# Predictions of a model fitted to DFT

Calculations on Zn2IrSc6 (space group Immm) with ML-r2SCAN meta-GGA yield a daylight transmittance of a 10 nm film of 28.7 %.

Calculations on Mn2FeBP2O10 (space group P2_1/m) (300 K) with ML-r²SCAN+U yield a four-phonon percentage of the total scattering rate of heat-carrying phonons of 7.0.

Calculations on AgYSrTe2Se (space group Cmcm) with ML-r²SCAN+rVV10 yield a zero-point energy (ZPE) of 19.6 meV/atom.

Calculations on Al6Ag3Ba2 (space group P-62m) with ML-r2SCAN meta-GGA yield a reflectance at a wavelength of 650 nm of 56.5 %.

With ML-r²SCAN+rVV10, we obtain for ZnAgScS3 (space group Cmcm) a F_vib including zero-point energy at 1000 K of -391 meV/atom.

With ML-r2SCAN meta-GGA, we obtain for GaNi2Co5 (space group Cm) an imaginary part of the interband dielectric function at 1.25 eV of 35.0.

With ML-r2SCAN meta-GGA, we obtain for AlZn3Sr2Ge4 (space group P-4m2) an elastic constant C13 of 35 GPa.

Calculations on Rh14PdSn4Mn3 (space group F222) with ML-r²SCAN+rVV10 yield a crystal binding energy relative to isolated atoms of 5.26 eV/atom.

Calculations on LiBa3AsS6 (11-20) (space group R-3c) (from the bulk band edges) with ML-r²SCAN+rVV10 yield an electron affinity of 2.94 eV.

With ML-r²SCAN+U, we obtain for CuZn7Ni8O16 (space group C2/m) a F_vib including zero-point energy at 100 K of 54.9 meV/atom.

Calculations on CuZn(110) on Ta2Si(112) (CuAl2 structure) with ML-r²SCAN+rVV10 yield a separation between the metal and substrate slabs of 1.76 Å.

Calculations on V4PuK7Cl18F6 (space group Cmc2_1) with ML-r²SCAN+U+rVV10 yield a spacing between the uppermost valence band and the next one of like spin of 0.007 eV.